| Formula | Symmetry | Method | ε′(633 nm) |
|---|---|---|---|
| PtZr<sub>5</sub>Sb<sub>3</sub> | P6<sub>3</sub>/mcm, no. 193 | ML-r2SCAN | 1 |